amorphous As92Sr8 oxynitride with 5% N; ML-DFT-r2SCAN (remark: a learned potential made the glass); per-atom formation energy: -1.8 eV atom⁻¹